Surrogate-model predictions for possibly hypothetical materials:

According to ML-r2SCAN+D4, Bi₂SeS₂ (100) [C2/m] has an ionization energy of 5.72 eV.
According to ML-r2SCAN+rVV10 with HSE06 band edges, C2/c Ba2ZnO3(001) on P63mc GaN(11-20), fit 3 has a valence offset (film less substrate) of -0.86 eV.